Estimates for ideal, clean interfaces

Q: What does estimated r²SCAN+rVV10 give for P-6m2 TaN(10-10) on Fm-3m NaBr(100) (remark: this method failed a lab check: work of separation)?
A: The work of separation (WoS) is 0.3 J/m^2.

Task: estimate the estimated r²SCAN+rVV10 result for C2/c Ta6S(10-1) on P63/mmc Zn(10-10).
Answer: work of separation (WoS) 2.4 J/m^2

Task: estimate the estimated r²SCAN+rVV10 result for Hf2Si (101) on a ZrS2 (0001) substrate (remark: this method failed a lab check: work of separation).
Answer: work of separation (WoS) 1.5 J/m^2

Task: estimate the estimated r²SCAN+rVV10 result for Pt2Te3 (0001) on a MoSe2 (0001) substrate (remark: this method failed a lab check: work of separation).
Answer: work of separation (WoS) 0.3 J/m^2

Q: What does estimated r²SCAN+rVV10 give for K (111) on an AuSn (10-11) substrate?
A: The work of separation (WoS) is 1.2 J/m^2.

Q: What does estimated r²SCAN+rVV10 give for Co2AlSi2 (0001) on a RbErS2 (0001) substrate (remark: this method failed a lab check: work of separation)?
A: The work of separation (WoS) is 0.4 J/m^2.

Task: estimate the estimated r²SCAN+rVV10 result for C2/m TiO(201) on P-3m1 Sc2C(01-11).
Answer: work of separation (WoS) 2 J/m^2

Q: What does estimated r²SCAN+rVV10 give for WSi2 (001) on a Zr2Si (101) substrate?
A: The work of separation (WoS) is 4 J/m^2.